# Values estimated by a neural network (not first-principles results)

ML-r2SCAN+rVV10 with HSE06 band edges run on W(110)–KCl(110) interface finished: Schottky barrier height for electrons = 2.1 eV
ML-HSE06 on a learned potential's paths run on CaO2 in Pa-3, Ca migration by the vacancy mechanism, charge: 2, path: the easiest finished: diffusion barrier = 1.3 eV
ML-r2SCAN run on MgAlSiN3 in P21 finished: shear modulus of elasticity = 118 GPa
ML-r2SCAN run on CdS (cadmium sulphide) in P3m1, trigonal, neutral Cd vacancy defect, cadmium chemical potential at its upper limit finished: defect formation energy = 4.3 eV
ML-r2SCAN run on Ba2NiC2 (barium nickel carbide) in P-3m1, trigonal, (10-10)-oriented surface finished: H adsorption energy (r2SCAN) = -0.5 eV
ML-r2SCAN+rVV10 run on Bi2O13Se5 in P-1, triclinic, at a temperature of 300 K finished: κL (isotopically pure) = 1.0 W/mK
ML-r2SCAN run on Ru2SiO6 in P321, (10-10) surface finished: surface formation energy = 1.5 J m⁻²
ML-r2SCAN+rVV10 run on film of cubic BaSnO3(110) on rhombohedral Cs2O(0001) (remark: this method failed a lab check) finished: work of separation W_sep = 0.6 J m⁻²